According to ML-r2SCAN+rVV10 with HSE06 band edges, Re(0001) on top of BeO(10−10) has an n-type SBH of 5.35 eV.